ML-HSE06 predicts that nitrogen substituting for sulfur in hexagonal La₃CuS₅ [P6₃cm] (remark: further charges may be stable) has a (-/0) defect level above the top of the valence band of 0.40 eV.

ML-r²SCAN+rVV10 gives Pb(001) on SrF2(110) (fluorite structure) (remark: this method failed a lab check) a separation work of 0.28 J/m^2.

an ML model of a dielectric-dependent hybrid + SOC gives PbZrO3/BaHf0.75Sn0.25O3 on KTaO3(001) (remark: this method failed a lab check) a conduction band offset (BaHf₀.₇₅Sn₀.₂₅O₃ relative to PbZrO₃) of 1.98 eV.

ML-r²SCAN+rVV10 gives amorphous In42Hf28Sn24Al6 oxide (remark: a learned potential made the glass) a per-atom formation energy of -2.43 eV per atom.

an ML model of a dielectric-dependent hybrid + SOC gives the β-Al₁.₂₅In₀.₂₅Ga₀.₅O₃/β-AlIn₀.₂₅Ga₀.₇₅O₃ heterojunction, coherently strained to (010)-oriented β-In₀.₂₅Ga₁.₇₅O₃ (remark: this method failed a lab check) a conduction band offset (β-AlIn₀.₂₅Ga₀.₇₅O₃ relative to β-Al₁.₂₅In₀.₂₅Ga₀.₅O₃) of -0.12 eV.

ML-HSE06 predicts that the (10-1) surface of Hf3SnO8 [P-1] (from the bulk band edges) has an ionization potential of 7.19 eV.

ML-r2SCAN gives monoclinic CsRb₂PaO₄ [C2/m] a m_e* of 1.71 m_e.

ML-r2SCAN predicts that the (101̄2) surface of trigonal Li₄Ga₄In [P3̄m1] has a work function φ of 3.70 eV.

ML-r2SCAN gives tetragonal Ga₃GeRh₂O₁₀ [P4mm] a ΔE_f of -1.57 eV per atom.

ML-r2SCAN predicts that rhombohedral CeRh₂N [R3̄m] has an incompressibility of 183 GPa.

ML-r²SCAN+rVV10 predicts that two-layer Li₂MoSe₄ (remark: this method failed a lab check) has a work of adhesion (W_ad) of 0.226 J/m^2.

ML-r2SCAN predicts that Hf/Ru site exchange in tetragonal Hf₃Ru₂ [P4/mmm] (charge: 0) has a close anti-site pair energy of 3.21 eV.

ML-r2SCAN predicts that tetragonal YMn₄Ag₅ [P4/mmm] has a modulus of rigidity (G) of 34.2 GPa.

ML-r²SCAN+rVV10 predicts that orthorhombic Ba₂GeP₂N₆ [C222₁] has a ΔE_f of -0.99 eV per atom.

ML-HSE06 gives amorphous Sr44As39Sc17 oxynitride with 35% N (remark: a learned potential made the glass) a predicted band gap E_g including band-tail states of 3.49 eV.

ML-r²SCAN+rVV10 predicts that rhombohedral (NF₃)(CF₄) [R3m] has an incompressibility of 9.6 GPa.